Neural-network predictions for known or invented materials

ML-r²SCAN+rVV10 run on orthorhombic AlAu₄N₅ (Cmc2₁, No. 36), (010) face finished: ionization energy = 5.51 eV